# Predictions of a model fitted to DFT for known or invented materials (not calculations)

[ML-r²SCAN] Zr8Y2O19 in No. 115, (112) surface: surface energy = 1.18 J/m²
[ML-r²SCAN] amorphous Ti0.81Ca0.13Mo0.04W0.02 (remark: a learned potential made the glass): formation energy = 0.22 eV/atom